formula	space group	theory	WF [eV]
MoTc$_6$Co$_2$Fe$_5$(100) slab	No. 29	ML-DFT (r2SCAN)	4.71